Surrogate-model predictions

P$\bar{6}$m2 TaN(10$\bar{1}$1)/Cmcm NbB(010); estimated r2SCAN+rVV10; separation work 4.01 J/m^2
Pm$\bar{3}$m MgPd(110)/P6$_{3}$/mmc Na$_{3}$P(10$\bar{1}$0); estimated r2SCAN+rVV10 (remark: this method failed a lab check: work of separation); separation work 0.85 J/m^2
Fm$\bar{3}$m Ag(111)/Cmc2$_{1}$ Cs$_{2}$S$_{3}$(110); estimated r2SCAN+rVV10 (remark: this method failed a lab check: work of separation); separation work 0.42 J/m^2
CuPd(110) on TiSi2(001) (C49 structure); estimated r2SCAN+rVV10 (remark: this method has passed no lab check, and failed one on pairs that react); ideal work of separation (W$_{sep}$) 3.7 J/m^2
P6$_{3}$/mmc Ti$_{3}$AlC$_{2}$(0001)/P4$_{2}$/nmc ZrO$_{2}$(001); estimated r2SCAN+rVV10 (remark: this method failed a lab check: work of separation); separation work 3.2 J/m^2
Sr(001) on B-ended AlB2(0001) (aluminium diboride structure); estimated r2SCAN+rVV10 (remark: this method has passed no lab check, and failed one on pairs that react); ideal work of separation (W$_{sep}$) 2.42 J/m^2
F$\bar{4}$3m AgI(110)/I$\bar{4}$2d CuGaSe$_{2}$(110); estimated r2SCAN+rVV10; separation work 0.3 J/m^2
R$\bar{3}$m MoB$_{2}$(10$\bar{1}$4)/Fm$\bar{3}$m GeTe(100); estimated r2SCAN+rVV10 (remark: this method failed a lab check: work of separation); separation work 1.68 J/m^2